ML-r2SCAN with hybrid band edges predicts that the a-Hf0.6Y0.4O1.8/4H-SiC heterojunction (remark: a learned potential made the glass; this method failed a lab check) has an electron barrier of 0.6 eV.
ML-r²SCAN predicts that Al and Ga on each other's sites in ordered Al0.75Ga0.25 (Pm-3n) (charge: 0) has an energy to exchange two nearby atoms of 0.1 eV.
ML-r2SCAN with HSE06 band edges gives a N dopant on an O site (N_O) in MgSiO3 (C2/c) (in the growth limit that most favours this defect) (remark: further charges may be stable) a formation energy with Fermi level in mid gap of 1.5 eV.
ML-r2SCAN+rVV10 predicts that Au5Sn2Sb2 (C2/m) has a shear modulus of 16 GPa.
ML-r2SCAN+rVV10 gives the (111) facet of Nb3I7 (Cmce) a surface energy of 0.2 J/m2.
ML-r²SCAN predicts that silicon hafnium zirconium oxide glass (Hf/(Si+Hf+Zr) = 0.34, Zr/(Si+Hf+Zr) = 0.23) (remark: a learned potential made the glass) has a static dielectric constant of 11.
ML-r2SCAN with HSE06 band edges gives a Mn dopant on a Sc site (Mn_Sc) in CsYSc4Zr2N8 (R-3m) (remark: further charges may be stable) a transition level above valence band (0/-1) of 1.0 eV.
ML-r2SCAN with HSE06 band edges gives a Tl dopant on a Pb site (Tl_Pb) in Pb2ZrTiO6 (R3m) (in the growth limit that most favours this defect) (remark: further charges may be stable) a formation energy with Fermi level in mid gap of -0.1 eV.
ML-r²SCAN predicts that Ag2HfGeTe5 (Pbcn) has an estimated band gap of 0.3 eV.
ML-r²SCAN predicts that the amorphous SiO2/HfO2 interface modified by a layer of aluminum oxide (remark: a learned potential made the glass; this method failed a lab check; the HfO2 is largely crystalline) has a threshold shift of 0.20 V.
ML-r2SCAN+rVV10 gives amorphous Ge78In10Ga8W4 oxide (remark: a learned potential made the glass) a density of 4.2 g/cm³.
ML-r2SCAN with HSE06's shift gives amorphous Zn29S8Te45Se18 (remark: a learned potential made the glass; this method failed a lab check) an estimated Tauc gap of 1.0 eV.